K3Mg(CO3)(PO4) in Pmmn | ML-r2SCAN | formation energy -2.37 eV/atom
LaAs(10-10) surface in P-62m | ML-r2SCAN | surface energy 0.91 J/m2
Cs7Ag4 in C2/m | ML-r2SCAN, quasi-harmonic to first order | mean linear thermal expansion at 300 K by r2SCAN 28.5 10⁻⁶/K
crystalline Mo3HfN4 on amorphous Al2O3 | ML-r2SCAN (remark: a learned potential made the glass) | unrelaxed work of separation 1.67 J/m²
Cs3Ba4(CO3)3F5 in P-1 | ML-r2SCAN | formation energy -2.82 eV/atom
Er2PdGa3 in Cm | ML-PBEsol | resistivity at 300 K 38.4 μΩ cm
LuPt2Ge in Pnma | ML-r2SCAN, quasi-harmonic to first order | mean linear thermal expansion at 300 K by r2SCAN 10.7 10⁻⁶/K
AgLuGeO4 in Pnma | ML-HSE06 | electronic permittivity 3.55